Estimated by a model fitted to DFT

the cobalt(101̄0) [P6₃/mmc]/Ti₂InN(0001) [P6₃/mmc] interface was studied in ML-predicted r²SCAN+rVV10, where its work of separation equals 4.92 J/m².